amorphous P21Si5S26Te48 was studied in ML-r²SCAN+rVV10 (remark: a learned potential made the glass), where its Young's modulus of elasticity equals 17.3 GPa.
Within ML-HSE06 hybrid DFT, CsFe4S8 [P1] is found to have an estimated band gap of 1.40 eV.
Within ML-r²SCAN+rVV10, Li2MgSnTe4 [C2/c] is found to have a G of 10.2 GPa.
Within ML-RPBE, Ga4B (100) [C2/c] is found to have a RPBE adsorption energy of H of 0.20 eV.
Within ML-r²SCAN+rVV10, ML PbI2 supported on 1T-TaSe2 is found to have an energy per unit area to separate the interface into unrelaxed slabs of 0.21 J/m2.
Within ML-r²SCAN+rVV10 with HSE06 band edges, the Ar (100)/Mg2Ge (111) heterojunction is found to have a valence band offset (film relative to the substrate) of -7.25 eV.
Within ML-r2SCAN meta-GGA, PbW3O9 (001) [Cmcm] is found to have a surface energy per unit area of 0.90 J/m2.
Within ML-r²SCAN+rVV10, Pt (001)/TaN-terminated Ta2N (10−11) (ε-Fe2N type) (remark: this method failed a lab check) is found to have a separation work of 4.10 J/m2.
Within an ML model of a dielectric-dependent hybrid+SOC, LaScO3/LaIn0.25Y0.75O3 on KNbO3(001) (remark: this method failed a lab check) is found to have a valence band offset (first layer relative to the second layer) of 0.02 eV.
amorphous Co76Y13Hf11 was studied in ML-r2SCAN meta-GGA (remark: a learned potential made the glass; the modulus is about 15% above a fully relaxed glass's), where its Young's modulus of elasticity equals 109 GPa.
Within an ML model of a learned potential, amorphous Si54Al46 oxynitride with 19% N is found to have a mass density of 2.66 g/cm3.
Pt2Al2O7 (100) [C2/m] was studied in ML-r2SCAN meta-GGA, where its ionization energy equals 7.19 eV.
Within ML-r2SCAN meta-GGA, CdSnSiO5 [C2/c] is found to have a ΔH_f of -2.16 eV/atom.
Within ML-r²SCAN with HSE06 band edges, an Al_B center in Ba3BN3 [P63/m] (remark: further charges may be stable) is found to have an acceptor level (0/-) above E_v of 1.27 eV.
Within ML-r2SCAN meta-GGA, La6Zr12Ag15Ir2Ru [P3m1] is found to have a room-temperature resistivity of 129 μΩ cm.
a Si channel with a La0.9Zr0.1O0.94N0.4 dielectric was studied in ML-r²SCAN with hybrid band edges (remark: a learned potential made the glass; this method failed a lab check), where its conduction band offset (insulator relative to the semiconductor) equals 0.87 eV.